Surrogate-model predictions

| compound | space group | case | functional | remark | result |
|---|---|---|---|---|---|
| hexagonal La2O3 | - | F_O-Cu_i complex | ML-estimated HSE06 | shallow levels aren't counted | transition level above valence band (+2/0) 4.32 eV |
| bixbyite Sc2O3 | - | Ga_Sc substitutional defect and one N atom in place of a host O atom side by side | surrogate HSE06 | - | binding energy of the pair in charge state +3 1.36 eV |
| monoclinic ZrO2 | P21/c | 1NN complex of the W_Zr substitutional defect with a single Nb atom replacing Zr | ML-predicted HSE06 | shallow levels aren't counted | energy of the +1/0 transition above the valence band top 3.78 eV |
| theta-Al2O3 | C2/m | first-neighbour pair formed by Ti occupying one Al site and Sb on the Al sublattice | estimated HSE06 | shallow levels aren't counted | thermodynamic 0/-1 level above the valence band 5.59 eV |
| zinc-blende ZnTe | - | Mn atom at an interstitial site, q = 0 | estimated r2SCAN | - | migration barrier 0.44 eV |
| zinc-blende GaAs | - | complex of a Hf_Ga substitution and an extra, interstitial O atom | ML-HSE06 | - | binding energy for E_F pinned at mid-gap 0.36 eV |
| cubic BN | - | V_N defect in the first coordination shell of an interstitial Ni atom | ML-HSE06 | shallow levels aren't counted | transition level above valence band (+2/+1) 1.63 eV |
| silicon | - | complex of a Be atom occupying a Si site and a Cl interstitial | ML-estimated HSE06 | - | binding energy (positive if they attract) (Fermi level at the conduction band's bottom) 1.47 eV |